Rough figures, taken from calculations and perturbed at random

* fluorite CaF₂, vacancy-Y pair (Vac(F)–Y(Ca)): approximate HSE06 binding energy (positive if they attract) (Y_Ca(0) + v_F(-1) → Y_Ca–v_F(-1)) 0.48 eV